Machine-learning estimates (not first-principles results):

ML-r2SCAN meta-GGA run on a-SiO2/a-HfO2 interface with In–Gd oxide interlayer (cation ratio 50:50) (remark: a learned potential made the glass; this method failed a lab check; the HfO2 is largely crystalline) finished: Vt shift = -0.29 V
ML-r2SCAN with HSE06's shift run on amorphous 26.6La2O3·50.6ZrO2·15.2BaO·7.6GeO2 (remark: a learned potential made the glass; this method failed a lab check) finished: estimated Tauc gap = 5.2 eV
ML-r2SCAN+rVV10 with HSE06 band edges run on GdVO4 (110)/BP (110) (remark: 4f levels left out) finished: valence band offset (GdVO4 relative to BP) = -3.4 eV
ML-r2SCAN+rVV10 with HSE06 band edges run on interface between Fe (110) and LaPO4 (001) finished: electron barrier height = 3.0 eV
ML-HSE06 hybrid DFT run on AuTeO4 (C2/m) finished: estimated electronic band gap = 1.4 eV
ML-r2SCAN with HSE06 band edges run on LiHo3Ge2O8F2 (C2/c, #15), N at an interstitial site, growth conditions giving the lowest defect formation energy (remark: further charges may be stable) finished: E_form (EF at midgap) = 5.1 eV
ML-r2SCAN+rVV10 with HSE06 band edges run on SrS2 (001)/TaON (100) finished: valence band offset (SrS2 relative to TaON) = 1.9 eV
ML-r2SCAN+rVV10 run on ML SnSe on a Co (0001) electrode finished: work of adhesion W_adh for rigid separation = 2.3 J m-2
ML-r2SCAN meta-GGA run on amorphous 58.7Y2O3·33.3MgO·7.9SiO2 (remark: a learned potential made the glass) finished: energy of formation = -3.4 eV per atom
ML-r2SCAN+rVV10 run on Ba25Bi6As9 (P-31c, #163), (0001) face finished: surface energy = 0.4 J m-2
ML-r2SCAN+U run on SbMnInO5 (Pbam, #55), (001) face finished: ionization potential = 5.6 eV
an ML model of a dielectric-dependent hybrid + spin-orbit coupling run on β-(AlxGa1−x)2O3 (x = 0.375)/β-AlxIn1−xGaO3 (x = 0.75) heterojunction grown on β-Al0.5Ga1.5O3(−201) (remark: this method failed a lab check) finished: valence band offset (β-Al0.75Ga1.25O3 relative to β-Al0.75In0.25GaO3) = -0.2 eV
ML-r2SCAN meta-GGA run on ZnY2F8 (C2/m, #12) finished: effective mass of a hole (m*h) = 6 m_e
ML-r2SCAN meta-GGA run on crystalline Ta on amorphous HfSiO4, with 4.5 interfacial O atoms per nm² (remark: a learned potential made the glass) finished: work of adhesion Wad for rigid separation = 1.7 J m-2
ML-r2SCAN+U and PBEsol+U run on CVO3 (P21/c, #14) finished: static dielectric constant ε0 = 9
ML-r2SCAN+rVV10 run on a-Si25B45C30 (at.%, 2.609 g/cc) (remark: a learned potential made the glass) finished: elastic modulus (E) = 272 GPa
ML-r2SCAN meta-GGA run on Sr2PtAgN (P-42m, #111) finished: enthalpy of formation = -0.6 eV per atom
ML-r2SCAN meta-GGA run on ScZrFeGe2 (C2/m, #12) finished: shear modulus = 73 GPa
ML-DD-RSH-CAM with spin-orbit coupling run on Ag2HgGeS4 (I-42m, #121) finished: estimated electronic band gap = 1.5 eV
ML-r2SCAN meta-GGA run on TiS contact on InAlP2 (001) finished: specific interfacial energy = 0.6 J m-2
ML-HSE06 + spin-orbit coupling run on Al0.3125Ga0.6875Sb/AlP on InAs(001) (remark: this method failed a lab check) finished: valence band offset (Al0.3125Ga0.6875Sb relative to AlP) = 0.9 eV
ML-r2SCAN meta-GGA run on Al2Si2Ge2O11 (P-1) finished: estimated electronic band gap = 4.3 eV
ML-r2SCAN+rVV10 run on K2Sr3Ti4O11F2 (P-1, #2) finished: enthalpy of formation = -3.4 eV per atom
ML-r2SCAN meta-GGA run on a-La0.68Si0.32O1.378N0.188 (remark: a learned potential made the glass) finished: energy of formation = -3.2 eV per atom